Output of a DFT surrogate for real and hypothetical materials (not simulated directly).

ML-DFT-PBEsol run on FeNi [Pm-3m] finished: bulk resistivity at room temperature = 2.43 micro-ohm cm